The neutral Va_{In} defect in VInO4 (Cc) (indium chemical potential at its upper limit) was studied in ML-DFT-r2SCAN, where its formation energy equals 8.69 eV.
Within ML-DFT-r2SCAN, La2Au5Ga4 (P1) is found to have a formation energy of -0.64 eV per atom.